Task: estimate the ML-r2SCAN+U result for SrMgCr₂Ga₂O₈ [P2].
Answer: hole mass 9.0 m_e

Q: What does ML-r2SCAN give for RaCaY6CdO12 [P1]?
A: The hole mass is 4.7 m_e.

Q: What does ML-r2SCAN+rVV10 give for ZnPOS2 [C2/m]?
A: The hole mass is 0.94 m_e.

Q: What does ML-r2SCAN give for KY₆ThHO₁₁ [Pmma]?
A: The hole mass is 5.2 m_e.

Q: What does ML-r2SCAN+rVV10 give for AgAlTeS [Cc]?
A: The hole mass is 0.84 m_e.

Task: estimate the ML-r2SCAN result for Sr₈PtGe₂O₁₄ [C2].
Answer: hole mass 6.5 m_e

Task: estimate the ML-HSE06 with spin-orbit coupling where it matters, averaged at 300 K result for Ta₂PSe₁₀ [Cm].
Answer: mean hole mass in HSE06 2.45 mₑ

Q: What does ML-r2SCAN+rVV10 give for C₆H₁₆F₆N₂OTi [P1̄]?
A: The hole mass is 14.8 m_e.

Q: What does ML-r2SCAN+rVV10 give for Ca3Y6Mg9P14 [P-3m1]?
A: The hole mass is 0.49 m_e.

Task: estimate the ML-r2SCAN+rVV10, without spin-orbit coupling, averaged at 300 K, over all directions result for Sr₂InRuO₆ [C2/m].
Answer: mean hole mass 2.83 mₑ

Q: What does ML-r2SCAN+U give for Ca₃UTh₂O₉ [Pca2₁]?
A: The hole mass is 16.2 m_e.

Task: estimate the ML-r2SCAN result for Nb₂SiTe₄ [P2₁/c].
Answer: hole mass 0.77 m_e

Q: What does ML-r2SCAN give for ordered Li₂CdSn₀.₅Ge₀.₅O₄ [Pm]?
A: The hole mass is 3.3 m_e.

Task: estimate the ML-r2SCAN result for Ti₂GeWN₆ [Pna2₁].
Answer: hole mass 1.59 m_e

Q: What does ML-r2SCAN+rVV10 give for KGeSbTe₃ [Imm2]?
A: The hole mass is 0.240 m_e.

Task: estimate the ML-r2SCAN result for Sr7H12F2 [P-6].
Answer: hole mass 5.4 m_e